CaNbV11 in C2/m, #12
functional: ML-r2SCAN
633 nm reflectance: 57.4 %

Mo2N3Ni2Sc3 in I4/mmm, #139
functional: ML-r2SCAN
633 nm reflectance: 45.3 %

B3BaBe7Mg21Pt41 in P2/m, #10
functional: ML-r2SCAN
633 nm reflectance: 62.1 %

MnNSnTi2 in P4/mmm, #123
functional: ML-r2SCAN
633 nm reflectance: 51.8 %

Au3Cu6In6La5 in Fmm2, #42
functional: ML-r2SCAN
633 nm reflectance: 59.0 %

As2BaCu2 in I4/mmm, #139
functional: ML-r2SCAN
633 nm reflectance: 42.2 %

AgBa2RhZn6 in R3, #146
functional: ML-r2SCAN
633 nm reflectance: 54.0 %

Ga5GePt3 in P3m1, #156
functional: ML-r2SCAN
633 nm reflectance: 61.1 %

Ag3Bi8Y4 in P-4m2, #115
functional: ML-r2SCAN+rVV10
633 nm reflectance: 49.3 %

Sc3Ta16Ti12O4 in Amm2
functional: ML-r2SCAN
633 nm reflectance: 56.0 %

CNiPt in P4/nmm, #129
functional: ML-r2SCAN
633 nm reflectance: 58.7 %

Co7MoNb4Rh6 in Pmmm, #47
functional: ML-r2SCAN
633 nm reflectance: 64.1 %

LaPt3Si in Cmcm, #63
functional: ML-r2SCAN
633 nm reflectance: 52.4 %

ScBaIrGa in R3m
functional: ML-r2SCAN+rVV10
633 nm reflectance: 46.9 %

Ga5MoNi6Ti4Zn4 in P4/mmm, #123
functional: ML-r2SCAN
633 nm reflectance: 52.9 %

TaCrSi4 in C2/m
functional: ML-r2SCAN
633 nm reflectance: 45.6 %

Ba6Ag5Sn in Immm
functional: ML-r2SCAN
633 nm reflectance: 35.6 %

Ag5Zn in C2/m
functional: ML-r2SCAN
633 nm reflectance: 93.0 %

Ba4GaSb4 in P42/nmc
functional: ML-r2SCAN+rVV10
633 nm reflectance: 30.2 %

CrIrTi2 in P4/mmm, #123
functional: ML-r2SCAN
633 nm reflectance: 57.7 %

As2La3Ta2Ti4 in I4/mmm, #139
functional: ML-r2SCAN
633 nm reflectance: 52.8 %

Ti6GaIr5 in Immm
functional: ML-r2SCAN
633 nm reflectance: 55.6 %

Ir2NdO2 in Fddd, #70
functional: ML-r2SCAN
633 nm reflectance: 41.0 %

CaIrZn in Imma, #74
functional: ML-r2SCAN
633 nm reflectance: 59.2 %